Rough figures, taken from calculations and perturbed at random.

For Ga migration by the vacancy mechanism in ZnO (P63mc, wurtzite, on Zn's site, paired with a vacancy of Zn, charge -1), the upper limit on E_mig for 3D diffusion at the approximate r²SCAN level of theory is about 2.32 eV.
With approximate r²SCAN, the impurity energy on the Ge sublattice in the first atomic plane of Si0.75Ge0.25, referenced to the principal interfacial site for substitutional N on Ge or Si sites at the Si0.75Ge0.25/Si(110) interface (1.19·10¹⁴ at./cm²) (remark: another sort of site lies lower; the alloy is an ordered stand-in) is -0.01 eV.
For a system consisting of the GaAs/Ge(110) heterojunction with Mg replacing an interfacial Ge atom (1.46·10¹⁴ at./cm²), the approximate r²SCAN segregation energy from bulk Ge is about -0.38 eV.
In the approximate r2SCAN+rVV10 description of bilayer ScAgP2S6 (remark: this method failed a lab check: work of separation), the work of separation W_sep is about 0.14 J m-2.
Note on As on Si's site next to interstitial O in 4H-SiC (P63mc): E_bind for neutral pair from neutral constituents (isolated defects minus complex) with approximate HSE06 is -0.51 eV.
Approximate HSE06 + SOC predicts the valence band offset (first layer relative to the second layer) for the CdS1−xTex (x = 0.5625)/InAs1−xSbx (x = 0.75) interface, (110) orientation, at the in-plane lattice constant of In0.5Ga0.5Sb (remark: a layer has next to no gap) to be -1.09 eV.
With exchange and correlation described by approximate HSE06, the E_c − ε(+2/+1) for a complex of a substitutional arsenic dopant and a native carbon interstitial in C (Fd-3m) is about 5.27 eV.
Approximate r²SCAN puts the unrelaxed work of separation for crystalline HfSc/amorphous Al2O3, interfacial oxygen 7 nm⁻² (remark: a learned potential made the glass) at about 3.29 J m-2.
The approximate r²SCAN result for the impurity segregation energy (interface minus bulk Si0.5Ge0.5) of Sb in place of Ge or Si at the interface of Si0.5Ge0.5 on Si(110) (0.6×10¹⁴ per cm²) (remark: the alloy is an ordered stand-in) is 0.0 eV.
